These calculated values have been blurred a little, so none is exact

{"formula": "hexagonal GaN", "case": "single Li atom replacing Ga as a nearest neighbour of the Li-on-Ga substitution", "xc": "approximate HSE06", "stabilization energy of the pair in Li_Ga(-2) + Li_Ga(-1) → Li_Ga–Li_Ga(-3) [eV]": -0.41}
{"formula": "SiC", "sg": "F-43m", "case": "interstitial Zr diffusion, 3C, charge +4", "xc": "approximate r2SCAN", "remark": "In r2SCAN a form with the displaced host atom further from the guest, or the host further rearranged, lies up to 0.5 eV below the lowest compact form", "migration barrier (in all three dimensions) [eV]": 3.12}
{"formula": "β-Si3N4", "case": "nearest-neighbour pair of one H atom in an interstitial position and Si on the N sublattice", "xc": "approximate HSE06", "binding energy of the complex formed via Si_N(-1) + H_i(-1) → Si_N–H_i(-2) [eV]": -0.44}
{"formula": "ferroelectric orthorhombic HfO2", "case": "Sr on the Hf site paired with Ta substituting for Hf", "xc": "approximate HSE06", "remark": "the host may rearrange around Sr_Hf–Ta_Hf(+1)", "+1/-1 level below the conduction band minimum [eV]": 5.69}